Machine-learning estimates, not calculations

Formula	Theory	Remark	Work of separation [J/m²]
Fm-3m Ag(110) on I41/a SrZnF4(101)	ML-predicted r2SCAN+rVV10	this method failed a lab check: work of separation	0.64
V(110) on top of VSi₂(0001)	ML-predicted r2SCAN+rVV10	this method has passed no lab check, and failed one on pairs that react	5.09
Mg(0001) on top of GaP(110)	ML-predicted r2SCAN+rVV10	this method failed a lab check: work of separation	1.19
Na₃OCl(110) on top of YScO₃(100)	ML-predicted r2SCAN+rVV10	-	0.82